{"compound": "Si₀.₇₈₁₂₅Ge₀.₁₅₆₂₅Sn₀.₀₆₂₅/Ge₀.₅Si₀.₅ heterojunction, (001) orientation, at the in-plane lattice constant of InP", "method": "ML-HSE06+SOC", "remark": "this method failed a lab check", "CBM of Si₀.₅Ge₀.₅ relative to Si₀.₇₈₁₂₅Ge₀.₁₅₆₂₅Sn₀.₀₆₂₅ [eV]": 0.11}